Estimates, from a fitted model

ML-estimated melting point T_m [kelvins]:
CaSiS3 [C2/c] = 1264
Cs3MnO5 = 908
Fe3B2O6 = 1452
Co3Ge = 1351
NbO2Br [Pnma, #62] = 1188
O2P3 = 650
DyLu6C3Br3Cl6 = 1350
MnZn22 = 780
Zr6Ge5 = 2306
Li3NdCl6 = 808
Ca3Al2Sn2 = 1323
CoBr3 = 503
Nd4SiS8 = 1746
K3ZnF5 = 1032
Zn0.26Ni0.74O = 1940
NaLi6Sn3SbO12 = 1516
BaP5 = 1032
Li3P6Pd20 = 1365
Pt3P2 = 1344
Nd2Ti4O11 = 1979
Zr0.8Sn0.2Br2.87 [P63/mcm, #193] = 713
HgRh = 1336
Sb3O = 846
Nb3V2TeSe2 = 1792